Rough figures, taken from calculations and perturbed at random.

What does approximate DFT (r2SCAN) give for the segregation energy (from the interior of In0.5Ga0.5As) of nitrogen substituted for arsenic or phosphorus at the interface between In₀.₅Ga₀.₅As and the InP(001) substrate (sheet concentration of 0.72×10¹⁴ atoms/cm²)? about -0.06 eV.
Approximate DFT (r2SCAN) top of the highest hop in which the guest moves for diffusion of gallium-site magnesium via gallium vacancies in wurtzite GaN (#186, q=-4) (remark: The guest and the vacancy have formal charges of one sign, so they may repel, and be kept together only by the definition): 1.89 eV.
Using approximate r²SCAN+rVV10 with HSE06 band edges, we find that the valence offset (film less substrate) for a rhombohedral Sb₂Te₃ (0001)/tetragonal SnO₂ (101) stack is about 3.08 eV.
The value we adopt for the approximate DFT (r2SCAN) segregation energy (from the interior of Si0.5Ge0.5) of Pb_Ge or Pb_Si at the Si₀.₅Ge₀.₅/Si(110) interface (sheet concentration of 0.6×10¹⁴ atoms/cm²) (remark: the alloy is an ordered stand-in) is 0.0 eV.
The transition level above valence band (+1/-1) that approximate PBE0 assigns to a Hᵢ-Oᵢ pair in hexagonal La₂O₃ (#164) is about 1.98 eV.
Estimated unrelaxed work of separation for Ti on amorphous HfO2 (remark: a learned potential made the glass) (approximate DFT (r2SCAN)): about 4.1 J/m².
Q: What is the approximate DFT (r2SCAN) solute-vacancy binding energy (positive if they attract) for Mn migration by the vacancy mechanism in Nb (Im-3m, bcc, on Nb's site, paired with a vacancy of Nb)? A: 0.22 eV.
The entry for the interface of InAs₁₋ₓPₓ (x = 0.5) with InₓAl₁₋ₓAs (x = 0.5) (substrate: InP(001)) records the approximate HSE06+SOC electron barrier from the first layer into the second as about 0.2 eV.
In this work, the hole barrier from the lower sheet into the upper for MoS2 on ZrS2 (remark: this method failed a lab check: barrier for holes) at the approximate r²SCAN+rVV10 with HSE06 band edges level is about -0.56 eV.
This section concerns a Ca_Al-La_Al pair in alpha-Al₂O₃ (#167), whose binding energy (positive if they attract) (Fermi level at mid-gap) in approximate hybrid DFT (HSE06) is 0.2 eV.
The approximate DFT (r2SCAN) functional places the upper bound on the migration barrier (in all three dimensions) for diffusion of beryllium-site titanium via beryllium vacancies in wurtzite BeO (#186, q=0) at about 2.6 eV.
For an Y_Ca-Hᵢ pair in calcium fluoride (CaF₂) (#225) (remark: Y_Ca–H_i(+2) is lower with its parts further apart), the binding energy (positive if they attract) (Y_Ca(+1) + H_i(+1) → Y_Ca–H_i(+2)) at the approximate DFT (r2SCAN) level of theory is -0.72 eV.
For reference, the approximate DFT (r2SCAN) lowest energy found relative to the nearest pair (charge +2, 3.38 Å apart) for a F_O-F_O pair in ZrSiO₄ (#141) is about -0.11 eV.
For B for Si in plane 2 (site 1, with 1 Ti and 4 Si as neighbours) at a contact of amorphous Ti0.50Si0.50 on Si, sample 11, the shift of the electron barrier expected from approximate r²SCAN (VASP, relaxed, k points: 4) is about -0.03 eV.
The predicted segregation energy from the bulk for In for Ge in plane 5 (site 3, with 2 Ge and 2 Si as neighbours) at a contact of amorphous Ti0.50(Si,Ge)0.50 on Si0.5Ge0.5, sample 10, using approximate HSE06+SOC, is about -0.72 eV.
